The following values are all machine-learning estimates of the named functional's results, rather than calculations or measurements. Some random noise has been added.

Within ML-predicted r2SCAN, the impurity-modified work of separation for fluorite-type ThO2(111) coated with Bi(0001), with 3.3 atoms/nm² of Cl at the boundary (remark: not checked against measurements) comes to about 0.3 J/m².
Within the ML-predicted r2SCAN approximation, the solute segregation energy (energy with the dopant at its preferred interface site less that with it in the semiconductor) for Au at an interstitial site at the Si(110) face beneath a layer of Nb3Pt (relaxed from COD 1538015) (remark: an idealized interface) takes the value -2.6 eV.
The binding energy (separated minus paired, all defects neutral) that ML-predicted HSE06 assigns to the 1NN complex of interstitial Sc with the S interstitial in ZnTe is 2.6 eV.
ML-predicted r2SCAN puts the dopant segregation energy (best interface site relative to the semiconductor interior, negative if the interface is preferred) for an interface between Pd2As (relaxed from COD 9012381) and Si(001) containing substitutional Zn (remark: an idealized interface) at -1.5 eV.
In this work, the pair binding energy (energy of the isolated neutral defects minus that of the neutral pair) for interstitial Pd as a nearest neighbour of Mg substituting for Ga in zinc-blende GaSb at the ML-predicted HSE06 level is 1.3 eV.
Q: What is the ML-predicted HSE06 pair binding energy (energy of the isolated neutral defects minus that of the neutral pair) for substitutional Ga on the B site directly beside Co at an interstitial site in zinc-blende BAs? A: 0.7 eV.
Based on ML-predicted r2SCAN, the dopant segregation energy (best interface site relative to the semiconductor interior, negative if the interface is preferred) for CaGe on SiGe(001) with Sn occupying one Si site at the interface (remark: an idealized interface) is estimated at -0.4 eV.
In the case of the Y-on-Hf substitution as a nearest neighbour of Ga occupying one Zr site in HfZrO4 (Pc), the neutral-pair binding energy from ML-predicted HSE06 is 0.32 eV.
The ML-predicted r2SCAN value of the segregation energy (best interface site versus semiconductor bulk, negative values favour pile-up) for Bi at a site normally held by Ge at an interface site in the amorphous PrYO3/Ge(001) stack (remark: an idealized interface; a learned potential made the glass) is -1.8 eV.
Turning to Ni(001) bonded to TiO2-ended SrTiO3(001) (cubic perovskite structure) with F at 0.54 monolayer coverage in between (remark: not checked against measurements), the ML-predicted r2SCAN relaxed film-substrate work of separation amounts to 0.8 J/m².
Turning to an overlayer of Sr(111) on anti-CdI2-type Ta2C(01-11) with O at 10.8 atoms per nm² at the buried interface (remark: this method has passed no lab check, and failed one on pairs that react), the ML-predicted r2SCAN+rVV10 work of separation (relaxed, with the impurity staying on whichever surface gives the lower energy) amounts to 2.40 J/m².
If you need the complex binding energy (sum of the two neutral formation energies minus that of the neutral pair) for the Fe interstitial and a single Ag atom replacing Si side by side in ZrSiO4, ML-predicted HSE06 gives 6.3 eV.
The ML-predicted HSE06 functional places the pair binding strength (energy by which the neutral pair lies below its separate neutral constituents) for the nearest-neighbour pair of Na at an interstitial site and interstitial Cr in Si at 0.8 eV.
As for Zr substituting for Ge next to the As-on-Si substitution in SiGe, ordered as zinc blende (the real alloy is random), the binding energy (cost of moving the two defects far apart, all species neutral) with ML-predicted HSE06 comes out at about 1.3 eV.
In ML-predicted HSE06, the total binding energy (fully separated minus clustered, neutral charge states throughout) associated with a dopant-vacancy complex of composition NGa3V in germanium is 3.42 eV.
The predicted complex binding energy (sum of the two neutral formation energies minus that of the neutral pair) for a complex of Na at a site normally held by Ge and Pt at a site normally held by Si at nearest-neighbour separation in SiGe (F-43m), using ML-predicted HSE06, is about 1.5 eV.
Property: relaxed work of separation (impurity left on the energetically preferred surface); system: the W(110)-on-LaAlO3(10-14) (rhombohedral perovskite structure) interface carrying C at an areal density of 3.7 nm^-2 (remark: this method failed a lab check: a work of adhesion's change between two substrates); ML-predicted r2SCAN+rVV10 value: about 2.1 J/m².
In this work, the segregation energy per atom (most stable interface position minus a position inside the semiconductor) for interstitial Cr at the Ge(110) face beneath a layer of ScSi (remark: an idealized interface) at the ML-predicted r2SCAN level is -2.6 eV.
